formula; system; functional; E_sol relative to the pure solute element [eV]
face-centered cubic Au; dilute-limit Ga incorporation; ML-r2SCAN meta-GGA; -0.2
A15 W; dilute-limit Mo incorporation; ML-r2SCAN meta-GGA; 0.0